Estimated by a model fitted to DFT

[ML-r²SCAN+rVV10] orthorhombic Sr2SnS4 (100) grown on tetragonal ZrO2 (001): work of separation (WoS) = 0.57 J/m²
[ML-r²SCAN+rVV10] hexagonal MoSe2 (0001) grown on trigonal BaMg2Bi2 (10-11): work of separation (WoS) = 0.35 J/m²
[ML-r²SCAN+rVV10] cubic LaB6 (111) grown on cubic Sr3SnO (110): work of separation (WoS) = 0.99 J/m²
[ML-r²SCAN+rVV10] Im-3m Fe(110) on Cmc21 Sr2Nb2O7(010) (remark: this method failed a lab check: work of separation): work of separation (WoS) = 1.06 J/m²
[ML-r²SCAN+rVV10] trigonal Si3N4 (10-10) grown on cubic RbCl (110): work of separation (WoS) = 1.12 J/m²
[ML-r²SCAN+rVV10] bcc Li (100) grown on hexagonal BaAgSb (10-10) (remark: this method failed a lab check: work of separation): work of separation (WoS) = 0.78 J/m²
[ML-r²SCAN+rVV10] cubic Laves phase YPt2 (110) grown on orthorhombic Ag2BaSnSe4 (001) (remark: this method failed a lab check: work of separation): work of separation (WoS) = 1.37 J/m²
[ML-r²SCAN+rVV10] cubic TbHg (111) grown on chalcopyrite CuInTe2 (001) (remark: this method failed a lab check: work of separation): work of separation (WoS) = 2.32 J/m²
[ML-r²SCAN+rVV10] rhombohedral MgPdF6 (01-12) grown on rhombohedral CaCN2 (01-12): work of separation (WoS) = 0.82 J/m²
[ML-r²SCAN+rVV10] cubic CaS (100) grown on orthorhombic SrBi2Ta2O9 (100): work of separation (WoS) = 1.14 J/m²
[ML-r²SCAN+rVV10] hexagonal Zr5Ge3 (0001) grown on α-Al (111): work of separation (WoS) = 2.69 J/m²
[ML-r²SCAN+rVV10] zinc-blende BeTe (110) grown on rhombohedral AlF3 (10-14): work of separation (WoS) = 0.79 J/m²
[ML-r²SCAN+rVV10] Pm-3m YZn(110) on Pnma LaLuO3(100) (remark: this method failed a lab check: work of separation): work of separation (WoS) = 1.56 J/m²
[ML-r²SCAN+rVV10] hexagonal NiSb (10-10) grown on orthorhombic Ca2Ge (011) (remark: this method failed a lab check: work of separation): work of separation (WoS) = 1.62 J/m²
[ML-r²SCAN+rVV10] rhombohedral KPrTe2 (10-14) grown on tetragonal TeO2 (101): work of separation (WoS) = 0.77 J/m²
[ML-r²SCAN+rVV10] tetragonal BaMoO4 (001) grown on stannite Ag2ZnSnS4 (001): work of separation (WoS) = 0.54 J/m²